Estimated by a model fitted to DFT

When the NbN(100) (Fm-3m)/CaSnO<sub>3</sub>(100) (Pnma) interface is calculated with ML-r2SCAN+rVV10 (remark: this method failed a lab check: work of separation), the work of separation is 2.2 J/m2. When the ZrW<sub>2</sub>(110) (Fd-3m)/ThO<sub>2</sub>(110) (Fm-3m) interface is calculated with ML-r2SCAN+rVV10 (remark: this method failed a lab check: work of separation), the work of separation is 2.1 J/m2.